Output of a DFT surrogate for real and hypothetical materials (not simulated directly)

LaRh (010) (Cmcm) on AuI (001) (P42/ncm)
functional: ML-r2SCAN+rVV10
remark: this method failed a lab check
work of separation: 1.01 J/m²

Al2Mg3N4 (P212121)
functional: ML-r2SCAN
bulk modulus: 148 GPa